Surrogate-model predictions

Task: estimate the estimated HSE06 result for Re on Si's site next to interstitial K in alpha-quartz SiO2 (P3221).
Answer: binding energy of the complex (positive = bound) for Re(Si)^{-} + K(i)^{+} -> (Re(Si)–K(i))^{0} 1.88 eV

Task: estimate the ML-predicted HSE06 result for the C(Si)-I(C) associate in 3C-carborundum (F-43m).
Answer: binding energy of the complex (positive = bound) for Fermi level at the valence band maximum 1.3 eV

Task: estimate the ML-estimated HSE06 result for the As(Zr)-As(Zr) associate in monoclinic zirconium(IV) oxide (P2_1/c).
Answer: binding energy of the complex (positive = bound) for Fermi level at the host's own trapped hole's level 0.38 eV

Q: What does ML-predicted HSE06 give for Si on Ge's site next to interstitial Cu in diamond-cubic Ge (Fd-3m)?
A: The binding energy of the complex (positive = bound) for Si(Ge)^{0} + Cu(i)^{+} -> (Si(Ge)–Cu(i))^{+} is 0.04 eV.